Estimates for ideal, clean interfaces

Cu (001) deposited on HfO2 (001) (tetragonal zirconia structure)
functional: ML-r²SCAN+rVV10
remark: this method failed a lab check: a work of adhesion's change between two substrates
separation work: 1 J m-2